{"compound": "amorphous SiO2/HfO2 with a mixed-oxide dipole layer (75% C, 25% La)", "method": "ML-DFT (r2SCAN)", "remark": "a learned potential made the glass; this method failed a lab check; the HfO2 is largely crystalline", "threshold shift [V]": -0.660}
{"compound": "GaSb/CdS1−xSex (x = 0.4375) heterojunction, (001) orientation, at the in-plane lattice constant of CdSe0.5Te0.5", "method": "ML-HSE06 with spin–orbit coupling", "remark": "this method failed a lab check", "electron barrier from the first layer into the second [eV]": -0.44}